Estimates for ideal, clean interfaces

Task: estimate the ML-estimated r²SCAN+rVV10 result for tetragonal Ni2B(110) grown on cubic VN(100).
Answer: work of separation 2.78 J/m2

Task: estimate the ML-estimated r²SCAN+rVV10 result for tetragonal MoO2(001) grown on cubic CsPbF3(100) (remark: this method failed a lab check: work of separation).
Answer: work of separation 1.27 J/m2

Q: What does ML-estimated r²SCAN+rVV10 give for cubic NbC(100) grown on hexagonal WSe2(0001) (remark: this method failed a lab check: work of separation)?
A: The work of separation is 0.61 J/m2.

Q: What does ML-estimated r²SCAN+rVV10 give for R-3m KPrO2(10-14) on I41/a SrZnF4(112)?
A: The work of separation is 0.98 J/m2.

Q: What does ML-estimated r²SCAN+rVV10 give for the Ba(110)/Ca-terminated orthorhombic perovskite-structured CaTiO3(010) interface (remark: this method failed a lab check: a work of adhesion's change between two substrates)?
A: The work of separation is 0.53 J/m2.

Task: estimate the ML-estimated r²SCAN+rVV10 result for orthorhombic V2MoO8(010) grown on cubic BaSnO3(100).
Answer: work of separation 1.17 J/m2

Q: What does ML-estimated r²SCAN+rVV10 give for the Ta(110)/ruthenium diboride-structured RuB2(110) interface (remark: this method has passed no lab check, and failed one on pairs that react)?
A: The work of separation is 5.42 J/m2.

Q: What does ML-estimated r²SCAN+rVV10 give for CsCl-type TmTl(111) grown on D8m V5Si3(101)?
A: The work of separation is 2.85 J/m2.

Q: What does ML-estimated r²SCAN+rVV10 give for the Ti(0001)/Al-terminated 211 MAX-structured Ta2AlC(0001) interface (remark: this method has passed no lab check, and failed one on pairs that react)?
A: The work of separation is 3.91 J/m2.

Q: What does ML-estimated r²SCAN+rVV10 give for cubic RbI(100) grown on pyrochlore La2Sn2O7(100)?
A: The work of separation is 0.84 J/m2.

Q: What does ML-estimated r²SCAN+rVV10 give for Im-3m Nb(110) on I-42d CuInTe2(001) (remark: this method failed a lab check: work of separation)?
A: The work of separation is 2.24 J/m2.

Task: estimate the ML-estimated r²SCAN+rVV10 result for Fm-3m HoN(100) on I-42d SiO2(001).
Answer: work of separation 2.88 J/m2

Task: estimate the ML-estimated r²SCAN+rVV10 result for tetragonal MoO2(100) grown on hexagonal MoN(11-20).
Answer: work of separation 2.6 J/m2

Task: estimate the ML-estimated r²SCAN+rVV10 result for bcc Li(111) grown on orthorhombic FeP2(010) (remark: this method failed a lab check: work of separation).
Answer: work of separation 2.26 J/m2

Q: What does ML-estimated r²SCAN+rVV10 give for tetragonal BaS3(001) grown on rhombohedral RbTmS2(0001)?
A: The work of separation is 0.34 J/m2.

Task: estimate the ML-estimated r²SCAN+rVV10 result for tetragonal Cr5B3(101) grown on tetragonal Cu2WS4(001) (remark: this method failed a lab check: work of separation).
Answer: work of separation 2.02 J/m2

Task: estimate the ML-estimated r²SCAN+rVV10 result for tetragonal FePt(100) grown on tetragonal CuInSe2(103) (remark: this method failed a lab check: work of separation).
Answer: work of separation 2.22 J/m2

Q: What does ML-estimated r²SCAN+rVV10 give for rock-salt TbAs(100) grown on monoclinic Al2O3(100) (remark: this method failed a lab check: work of separation)?
A: The work of separation is 0.48 J/m2.

Task: estimate the ML-estimated r²SCAN+rVV10 result for hexagonal BeO(10-10) grown on rhombohedral MoS2(0001).
Answer: work of separation 0.38 J/m2

Q: What does ML-estimated r²SCAN+rVV10 give for tetragonal NbTe4(110) grown on tetragonal TaP(103)?
A: The work of separation is 0.67 J/m2.

Q: What does ML-estimated r²SCAN+rVV10 give for cubic ThN(111) grown on hcp Er(0001)?
A: The work of separation is 3.64 J/m2.

Q: What does ML-estimated r²SCAN+rVV10 give for hexagonal MgTe(10-10) grown on rhombohedral ScBO3(10-14)?
A: The work of separation is 0.95 J/m2.

Task: estimate the ML-estimated r²SCAN+rVV10 result for NiAs-type RhTe(10-10) grown on trirutile Bi2MgO6(110) (remark: this method failed a lab check: work of separation).
Answer: work of separation 1.35 J/m2

Task: estimate the ML-estimated r²SCAN+rVV10 result for fcc Pt(100) grown on trigonal SrMg2Bi2(10-11) (remark: this method failed a lab check: work of separation).
Answer: work of separation 2.54 J/m2

Q: What does ML-estimated r²SCAN+rVV10 give for orthorhombic ZnGeN2(100) grown on monoclinic BiVO4(11-1)?
A: The work of separation is 1.32 J/m2.

Q: What does ML-estimated r²SCAN+rVV10 give for tetragonal MoO2(001) grown on tetragonal ZrO2(001) (remark: this method failed a lab check: work of separation)?
A: The work of separation is 2.34 J/m2.

Task: estimate the ML-estimated r²SCAN+rVV10 result for cubic HfRu(100) grown on monoclinic Co2Al9(101).
Answer: work of separation 5 J/m2

Task: estimate the ML-estimated r²SCAN+rVV10 result for orthorhombic BaBr2(001) grown on rhombohedral NaScO2(0001).
Answer: work of separation 0.69 J/m2

Q: What does ML-estimated r²SCAN+rVV10 give for the Rh(111)/CuAl2-structured Mo2B(101) interface (remark: this method has passed no lab check, and failed one on pairs that react)?
A: The work of separation is 5.14 J/m2.

Q: What does ML-estimated r²SCAN+rVV10 give for orthorhombic LaYO3(110) grown on rhombohedral B6As(0001)?
A: The work of separation is 2.79 J/m2.

Q: What does ML-estimated r²SCAN+rVV10 give for orthorhombic ScAlN2(100) [wurtzite (11-20)] grown on trigonal GeO2(10-10)?
A: The work of separation is 3.04 J/m2.

Task: estimate the ML-estimated r²SCAN+rVV10 result for hexagonal MoC(10-10) grown on tetragonal Mo5Si3(110).
Answer: work of separation 4.77 J/m2